Machine-learning estimates, not calculations

zinc-blende GaAs (F-43m), interstitial F next to interstitial Fe
functional: ML-estimated hybrid DFT (HSE06)
remark: shallow levels aren't counted
(0/-1) charge transition level below the CBM: 0.27 eV